Surrogate-model predictions

Task: estimate the ML-r2SCAN result for Nb₂LaCs₂F₁₅ [Fm-3m, #225].
Answer: mh 22.8 m0